# Approximate values from a learned model (not first-principles results)

Within ML-r2SCAN, the (001) face of tetragonal GaSr2Co8Al6Ge2 (P4/mmm) is found to have a specific surface energy of 0.44 J/m2.
amorphous Si86K10Mg4 oxide was studied in ML-r2SCAN+rVV10 (remark: a learned potential made the glass), where its formation energy per atom (E_form) equals -2.95 eV/atom.
Within ML-r2SCAN, monoclinic Cu2MgK2S5 (P2/c) is found to have a high-frequency relative permittivity of 6.93.
A vacant Mg site (Va_Mg) in tetragonal Mg2TiO4 (magnesium orthotitanate) (P4_122) (in the growth environment that most promotes this defect) was studied in ML-r2SCAN with HSE06 band edges (remark: further charges may be stable), where its midgap formation energy equals 1.96 eV.
Within ML-r2SCAN+U on a learned potential's paths, Co diffusing interstitially in monoclinic La2CoSnO6 (C2/m) (ion charge: 3, path: the easiest) is found to have a migration barrier of 1.08 eV.
W on Ta's site in Li3TaO4 (C2/c) was studied in ML-HSE06 (remark: further charges may be stable), where its (1+/0) defect level above the top of the valence band equals 4.27 eV.
Within ML-r2SCAN, tetragonal La2CuO4 (lanthanum cuprate) (P4/ncc) (remark: without LO-TO splitting) is found to have a highest-frequency Γ mode without LO–TO splitting of 583 cm-1.
Within ML-r2SCAN, trigonal Y6Mg7In2Ru3Pt3 (P-3) is found to have an E_f of -0.57 eV/atom.
Ba3MnTi2O9 (P-3m1) was studied in ML-HSE06, where its estimated band gap Eg equals 2.88 eV.
The (001) face of orthorhombic Ga2Ag2TeP4S12 (Pmm2) (from the bulk band edges) was studied in ML-r2SCAN+rVV10, where its ionisation energy equals 5.81 eV.
tetragonal Y4Nb21C9 (I4/mmm) was studied in ML-HSE06, where its estimated band gap Eg equals 0.00 eV.
The (100) face of orthorhombic Y3AlO6 (Cmc2_1) (from the bulk band edges) was studied in ML-r2SCAN, where its ionisation energy equals 4.74 eV.